Machine-learning estimates, not calculations

Q: What does estimated HSE06 give for an empty N lattice site and Fe substituting for Al side by side in wurtzite AlN?
A: The binding energy in the neutral charge state is 2.61 eV.

Task: estimate the ML-HSE06 result for the Ge_Al-Cr_i complex in alpha-Al2O3.
Answer: binding energy with the Fermi level at the valence band's top -1.39 eV

Task: estimate the estimated HSE06 result for a complex of Se on the O site and a vacant O site in B4 ZnO.
Answer: binding energy of the pair in charge state 0 0.29 eV

Q: What does estimated HSE06 give for an extra, interstitial C atom next to a K atom at an interstitial site in 4H-SiC [P63mc]?
A: The binding energy (positive if they attract) (C_i(0) + K_i(+1) → C_i–K_i(+1)) is 0.65 eV.

Q: What does surrogate HSE06 give for the Fe_Si-Zr_Hf complex in HfSiO4 [I41/amd]?
A: The energy lowering upon pairing, Fe_Si(-1) + Zr_Hf(0) → Fe_Si–Zr_Hf(-1) is 0.17 eV.

Task: estimate the ML-HSE06 result for boron on the hafnium site next to the oxygen vacancy in monoclinic HfO2.
Answer: equilibrium binding energy at the conduction band's bottom 0.66 eV